These calculated values have been blurred a little, so none is exact.

The acceptor ionization energy (0/1-) for the hafnium–beryllium complex (Hf<sub>Al</sub>–Be<sub>Al</sub>) in 2H-AlN, according to approximate PBE0, is 5.8 eV.
Using approximate DFT-r2SCAN, we find that the (2+/1+) CTL above the VBM for the vacancy–zirconium complex (V<sub>Sc</sub>–Zr<sub>Sc</sub>) in cubic Sc<sub>2</sub>O<sub>3</sub> (Ia-3) (remark: the host may rearrange around Zr_Sc–v_Sc(+2); the host may rearrange around Zr_Sc–v_Sc(+1)) is -0.37 eV.
With the approximate DFT-r2SCAN functional, the (1+/0) CTL above the VBM for Lu on Hf's site next to W on Hf's site in monoclinic HfO2 (P21/c) works out to 2.7 eV.
The approximate PBE0 data give the (1+/1-) CTL above the VBM for interstitial H next to interstitial O in monoclinic HfO2 (P21/c) as 2.29 eV.
In approximate DFT-HSE06, the acceptor ionization energy (0/1-) associated with the zinc–gallium complex (Zn<sub>Al</sub>–Ga<sub>Al</sub>) in wurtzite AlN is about 0.6 eV.
[approximate DFT-HSE06] The (1+/1-) CTL above the VBM for interstitial N next to interstitial O in diamond cubic Si (Fd-3m) is 1.5 eV.
Note on Ta on Hf's site next to Y on Hf's site in HfZrO4 (Pc, an ordered alloy) (remark: some electrons of Ta_Hf–Y_Hf(-4) may be the host's own): (1-/4-) CTL above the VBM with approximate PBE0 is about 5.54 eV.
The (3+/2+) CTL above the VBM that approximate DFT-HSE06 assigns to the scandium–nitrogen complex (Sc<sub>Zr</sub>–N<sub>O</sub>) in monoclinic ZrO<sub>2</sub> (remark: the host may rearrange around N_O–Sc_Zr(+3)) is about 2.31 eV.
Approximate DFT-r2SCAN puts the (2+/1+) CTL above the VBM for the oxygen–titanium complex (O<sub>i</sub>–Ti<sub>Zr</sub>) in monoclinic ZrO<sub>2</sub> at -0.04 eV.
According to approximate DFT-HSE06, the (1-/2-) CTL above the VBM for the vacancy–boron complex (V<sub>Si</sub>–B<sub>Ge</sub>) in zinc-blende SiGe (long-range-ordered alloy) equals 0.52 eV.
